Values estimated by a neural network for known or invented materials:

formula; space group; method; energy separation between the two highest valence bands [eV]
C₃₀H₂₂Si₂S₆; P1̄; ML-r2SCAN+rVV10; 0.740
Hf3Au4Bi4; I-42m; ML-DFT-r2SCAN; 0.012
SrCa₂B₇IO₁₇; P3̄1c; ML-DFT-r2SCAN; 0.001
Cs3MgPb2Cl9; P-3m1; ML-r2SCAN+rVV10; 1.169
NbTiCo2Bi2; Pm; ML-DFT-r2SCAN; 0.011
ScB₂O₄Cl; P1̄; ML-DFT-r2SCAN; 0.062
Mg₃₀HgZnSe₃₂; Pm3̄m; ML-r2SCAN+rVV10; 0.001
Zn2ScO2(PO4); P-1; ML-DFT-r2SCAN; 0.049
Zn₂InTlO₅; Cm; ML-DFT-r2SCAN; 0.024
K₂Zn₃O₄; Ibam; ML-DFT-r2SCAN; 0.008
HfMg₃Se₂O₁₁; Amm2; ML-r2SCAN+rVV10; 0.067
BiIn3Se6; P21/m; ML-r2SCAN+rVV10; 0.038